# Properties predicted by machine learning for possibly hypothetical materials (not simulated directly)

## ordered In$_{0.75}$Al$_{0.25}$As (P$\bar{4}$3m), Sn$_{\mathrm{In}}$
ML-HSE results
remark: further charges may be stable
(+/0) donor level above the valence band: 1.05 eV

## Sr$_2$RuGeO$_6$ (P2/m)
ML-HSE results
predicted band gap: 1.37 eV

## Zr$_2$Si(101) [I4/mcm] on top of PbClF(001) [P4/nmm]
ML-r2SCAN+rVV10 results
remark: this method failed a lab check
work of separation: 1.01 J m⁻²

## Li$_2$W$_2$O$_7$ (P$\bar{1}$), Sc$_{\mathrm{W}}$, growth conditions giving the lowest defect formation energy
ML-r2SCAN with HSE06 band edges results
remark: further charges may be stable
formation energy (E$_F$ = E$_g$/2): 3.48 eV

## TiMoAu$_4$ (Immm)
ML-r²SCAN results
ω$_p$: 3.97 eV

## Sc$_4$RuRh$_3$ (P$\bar{6}$m2)
ML-r²SCAN results
ω$_p$: 4.40 eV

## LaNpSiF (P4/nmm)
ML-r²SCAN results
bulk modulus B$_0$: 71 GPa

## amorphous SiO2/HfO2 with an oxide layer of 75% Sn and 25% Rb
ML-r²SCAN results
remark: a learned potential made the glass; this method failed a lab check; the HfO2 is largely crystalline
threshold-voltage change (ΔV$_{TH}$): -0.588 V

## Ir6ZnAl5 (P4/mmm), neutral Al vacancy, Al-rich
ML-r²SCAN results
E$_f$: 2.82 eV

## NaUCl6 (C2/m)
ML-r2SCAN+rVV10 results
valence-band hole effective mass: 20.1 m_0

## amorphous Al$_{0.51}$Mg$_{0.18}$Si$_{0.17}$K$_{0.14}$O$_x$
ML-r²SCAN results
remark: a learned potential made the glass
total dielectric constant (electronic + ionic): 7.30

## amorphous Si24Sb19Se30S27
ML-r2SCAN+D3 results
remark: a learned potential made the glass
energy of formation per atom: -0.38 eV/atom

## TiN(001)/baddeleyite-type ZrO$_2$($\bar{1}$11) interface
ML-r2SCAN+rVV10 results
remark: this method failed a lab check
work of separation: 1.24 J m⁻²

## amorphous Zr$_{0.8}$La$_{0.16}$Ti$_{0.04}$O$_x$
ML-r2SCAN with HSE06's shift results
remark: a learned potential made the glass; this method failed a lab check
predicted Tauc gap energy E$_T$: 4.88 eV

## In$_2$GeS$_4$ (Pnma)
ML-r²SCAN results
electron effective mass: 0.35 m_0

## Si(111) with an Er$_5$Si$_3$ overlayer, with segregated Ba
ML-r²SCAN results
γ$_{int}$: 0.49 J m⁻²

## Si$_2$N$_2$O(110) [Cmc2$_1$] on top of HfS$_2$(0001) [P$\bar{3}$m1]
ML-r2SCAN+rVV10 results
remark: this method failed a lab check
work of separation: 0.35 J m⁻²

## La$_3$MoSb$_2$ (Immm)
ML-HSE results
predicted band gap: 0.00 eV

## I4/mmm OsAl2(001) on R-3m SrCN2(11-20)
ML-r2SCAN+rVV10 with HSE06 band edges results
valence band step from SrCN$_2$ to OsAl$_2$: 2.71 eV

## amorphous Sr83Ti17 oxide
ML-r2SCAN+rVV10 results
remark: a learned potential made the glass
ΔE$_{form}$: -3.11 eV/atom

## ScRh2P2 (I4/mmm), (301) surface
an ML model of the study of adsorption in HSE06 (starting from r2SCAN's structures) results
NH$_3$ adsorption energy (HSE06): -1.10 eV

## Nb$_5$B$_6$(010) [Cmmm] on top of Cu(111) [Fm$\bar{3}$m], coincidence cell 2
ML-r2SCAN+rVV10 results
remark: this method failed a lab check
work of separation: 3.84 J m⁻²

## TiN(001)/SnO$_2$(110) interface
ML-r2SCAN+rVV10 with HSE06 band edges results
electron Schottky barrier: -0.60 eV

## AlPO$_4$(0001) [P3$_1$21] on top of Ag$_2$GeO$_3$(011) [P2$_1$2$_1$2$_1$]
ML-r2SCAN+rVV10 results
remark: this method failed a lab check
work of separation: 1.88 J m⁻²